Estimated by a model fitted to DFT

crystal, method, ideal work of separation [J/m²]
ThCl4(101)/BaZrO3(110) stack, ML-r2SCAN+rVV10, 1.37